Surrogate-model predictions

crystal & functional & ideal work of separation (W$_{sep}$) [J m⁻²] \\
\hline
NbP(001)/MoB(001) & ML-predicted r2SCAN+rVV10 & 4.64 \\